Approximate values from a learned model for possibly hypothetical materials (not calculations).

amorphous C95P5 at 2.168 g/cm³
functional: ML-r2SCAN+rVV10
remark: a learned potential made the glass
Young's modulus: 245 GPa

amorphous Ge24In21Te55
functional: ML-r2SCAN+rVV10
remark: a learned potential made the glass
Young's modulus: 28 GPa

glassy Ag0.09As0.05S0.86
functional: ML-r2SCAN+rVV10
remark: a learned potential made the glass
Young's modulus: 16 GPa

amorphous Si89Al8P3 oxide
functional: ML-r2SCAN+rVV10
remark: a learned potential made the glass
Young's modulus: 69 GPa

glassy Ti0.73B0.18La0.09O1.865
functional: ML-r2SCAN+rVV10
remark: a learned potential made the glass
Young's modulus: 106 GPa

amorphous Co41Ca21Fe32Ta6
functional: ML-DFT (r2SCAN)
remark: a learned potential made the glass; the modulus is about 15% above a fully relaxed glass's
Young's modulus: 73 GPa

glassy Zr0.71Ti0.17Bi0.12O1.94
functional: ML-r2SCAN+rVV10
remark: a learned potential made the glass
Young's modulus: 124 GPa

amorphous Sb36Se14S47Sn3
functional: ML-r2SCAN+rVV10
remark: a learned potential made the glass
Young's modulus: 21 GPa